Estimates, from a fitted model

# ML-estimated formation enthalpy [eV per atom]
Ni(VF6)F: -2.58
K6Nb2Ge3Cl28: -1.55
ErIO: -2.99
Zn3Bi2: -0.02
Ru2Yb: -0.26
WS3 (tungsten trisulphide) [No. 114]: -0.50
YbCu3: -0.16
NdRb2NaCl6: -2.43
W2Se3O12: -1.45
SrAu2F8: -1.98
K9Ca3Al3N8: -0.64
Rb4CuCl6: -1.85
HoNbTe3O7: -2.05
FeBrO: -1.25
PdSi2: -0.33
Be2MnAl: -0.17
Sc3Bi: -0.56
Rb6Te3MoO15: -1.75
GeNi2Ru: -0.25
Na2CuCl4: -1.54
SnC3: 0.73
In0.84Te0.9Se0.1 [No. 225]: -0.41
TeBr4 (tellurium(IV) bromide): -0.39
Cs2RbLaCl6: -2.45